Crystal & Symmetry & System & Functional & Remark & Result \\
\hline
Ba8Mo8O23 & I4/mmm & neutral Mo vacancy, Mo-rich & ML-r2SCAN+U & - & defect formation enthalpy ΔHf 1.6 eV \\
AgZn/Si(110) stack & - & - & ML-r2SCAN with HSE06 band edges & this method failed a lab check & n-type barrier height 0.7 eV \\
amorphous Hf96Y4 oxide & - & - & ML-r2SCAN+rVV10 & a learned potential made the glass & formation energy per atom (E_form) -3.7 eV atom⁻¹ \\
TmRbS2 & R-3m, #166 & - & ML-r2SCAN and r2SCAN+rVV10 & - & static relative permittivity 11 \\
β-Ga2O3/β-Al1.25In0.5Ga0.25O3, (001) orientation, at the in-plane lattice constant of β-In0.25Ga1.75O3 & - & - & an ML model of a dielectric-dependent hybrid + SOC & this method failed a lab check & valence-band offset (β-Ga2O3 minus β-Al1.25In0.5Ga0.25O3) 0.2 eV \\
TiIr2CaSi & P4/nmm, #129 & (103) surface plane & ML-r²SCAN & - & surface energy γ 1.6 J/m2 \\
film of largely disordered NiNb on amorphous ZrO2 & - & - & ML-r²SCAN & a learned potential made the glass & work of adhesion Wad for rigid separation 3.6 J/m2 \\
film of crystalline NbWC2 on amorphous Al2O3, with 4.5 O/nm² at the interface & - & - & ML-r²SCAN & a learned potential made the glass & work of adhesion Wad for rigid separation 2.0 J/m2 \\
Cu3K2CsO3 & P6_3/mmc, #194 & - & ML-r²SCAN & - & ΔHf -1.0 eV atom⁻¹ \\
W2Sr3O9 & R-3c, #167 & (01-15) surface plane, from the bulk band edges & ML-HSE & - & ionization potential 7.8 eV \\
tin (Sn) & I4_1/amd, #141 & single platinum impurity atom & ML-r²SCAN & - & enthalpy of dissolution of the solute from its elemental form -0.5 eV \\
Mg2CaSb2 & P-3m1, #164 & - & ML-r2SCAN and r2SCAN+rVV10 & - & static relative permittivity 15 \\
Zn3CaS4 & P3m1, #156 & nitrogen substituting for sulfur & ML-r2SCAN+rVV10 with HSE06 band edges & further charges may be stable & transition level ε(0/−) measured from the VBM 0.6 eV \\
amorphous Mg58Te14S28 & - & - & ML-r2SCAN+rVV10 & a learned potential made the glass & Young's modulus (Y) 50 GPa \\
GaMoP3 & Pa-3 & - & ML-r²SCAN & - & ρ(300 K) 70 micro-ohm cm \\
Os(0001) on TiSi-ended Ti5Si3(10−11) (Mn5Si3 structure) & - & - & ML-r2SCAN+rVV10 & this method failed a lab check & ideal work of separation 4.6 J/m2 \\
Pt5Pd2Si2 & P-1, #2 & - & ML-r²SCAN & - & predicted energy band gap 0.0 eV \\
Pbcm CaNb2O4(010) on Fd-3m Ge(110) & - & - & ML-r2SCAN+rVV10 & this method failed a lab check & ideal work of separation 1.2 J/m2 \\
amorphous As–Se–S (20 at.% As, 76 at.% Se and 4 at.% S) & - & - & ML-r2SCAN+rVV10 & a learned potential made the glass & density 4.2 g/cm^3 \\
wurtz-stannite ZnCu2GeTe4 & - & (011) surface plane, from the bulk band edges & ML-r²SCAN & - & ionization potential 4.7 eV \\
W7Bi2Ni8O41 & Cmce, #64 & - & ML-r²SCAN & - & ΔHf -1.6 eV atom⁻¹ \\
AuSn2Ge & R-3m & (10-14) surface & ML-r²SCAN & - & work function φ 4.3 eV \\
BiNi2SnO6 & R3 & Bi and Ni on each other's sites, charge: 0 & ML-r2SCAN+U & - & close anti-site pair energy 1.7 eV \\
LaRu2/InAlAs2(110) stack & - & - & ML-r²SCAN & - & interfacial energy -1.2 J/m2 \\